At the ML-r2SCAN+rVV10 level, amorphous Si48Mg30Ti22 oxynitride with 30% N (remark: a learned potential made the glass) shows a material density of 3.07 g cm⁻³.
At the ML-r2SCAN+rVV10 level, melt-quenched amorphous (ZrO2)0.72(MgO)0.19(SiO2)0.09 (remark: a learned potential made the glass) shows a material density of 4.90 g cm⁻³.